Surrogate-model predictions

formula  space group  system  method  result
sapphire (alumina)  -  molybdenum-selenium pair (Mo_Al–Se_O)  ML-hybrid DFT (HSE06)  pair binding energy (energy released on pairing) for Fermi energy at the valence band edge -2.11 eV
diamond cubic silicon  Fd-3m  vacancy-sodium pair (V_Si–Na_i)  surrogate hybrid DFT (HSE06)  pair binding energy (energy released on pairing) for V_Si× + Na_i• → (V_Si-Na_i)• 0.53 eV
monoclinic HfO2  P21/c  Se on O's site next to interstitial H  estimated hybrid DFT (HSE06)  pair binding energy (energy released on pairing) for Fermi energy at the conduction band edge 0.32 eV